Estimates, from a fitted model

For each compound: ML-estimated fundamental band gap [eV]; ML-estimated volume modulus [GPa]; ML-estimated volume per atom [Å³ per atom]; ML-estimated energy of formation [eV/at.]; ML-estimated Debye temperature Θ_D [K]
hexagonal Ba2.82TbCu0.18Ru2O9 (P63/mmc, hexagonal) is 0.68 130 14.3 -2.51 360
GaN0.7Sb0.3 is 0.9 120 15.6 -0.35 410
Sm4O3S4 is 2.5 90 19.1 -2.92 300
RbCrSe2 is 1.4 50 24 -1.01 250
Zn0.92Mn0.08Te is 2.3 49 28 -0.58 210
Cu5V1.9Co0.1O10 is 2.0 80 11.6 -1.44 400
Ba3WN4 is 2.2 66 21 -1.06 230
Cu0.3Ag0.7NiC4N4 is 2.7 30 17.3 0.36 220
BiCoSe is 0.15 90 19.6 -0.24 270
EuHoCuS3 is 1.9 60 22 -1.93 270
ZnBiO2Cl is 3.2 51 17.7 -1.46 230
Sr3Al2P4 is 2.0 56 25 -1.15 330
Cd1.02Cu2.1Si0.198Sn0.77As0.002Se4 is 1.1 61 24 -0.44 220
Cs2P0.5Te1.5PdSe6 is 1.4 16 33 -0.59 130
DyY0.7Tm0.3S3 is 2.2 79 22 -2.33 290
cubic CsDy0.02Cd0.98I1.5Br1.5 (Pm-3m, cubic) is 3.1 20 38 -1.38 130
PtSb1.84Sn0.16 is 0.18 130 23 -0.50 260
CeSCl is 2.3 65 24 -2.59 280
Ga1.28Sb0.72Te0.15 is 0.59 54 26 -0.22 230
Cs2SnS3 is 3.0 16 36 -1.16 140
Na3La2As3 is 1.1 45 26 -1.06 270
Li2SnBr6 is 3.1 16 28 -1.27 160
MgNa2GeO4 is 5.1 68 13.4 -2.35 450
Fe0.6V1.4Se9 is 0.9 20 25 -0.34 170